At the ML-DFT-r2SCAN level, Ca$_2$PSn$_2$ (space group C2/m) shows an interband imaginary permittivity ε″ at 1.5 eV of 11.
According to ML-DFT-r2SCAN, V$_5$Ga$_2$C$_3$ (space group R$\bar{3}$m) has an interband imaginary permittivity ε″ at 1.5 eV of 23.
According to ML-DFT-r2SCAN, CaLa$_2$Y$_4$Th$_8$Sc$_9$ (space group P4/mmm) has an interband imaginary permittivity ε″ at 1.5 eV of 30.
According to ML-DFT-r2SCAN, Ti$_8$InGa$_5$ (space group I$\bar{4}$) has an interband imaginary permittivity ε″ at 1.5 eV of 26.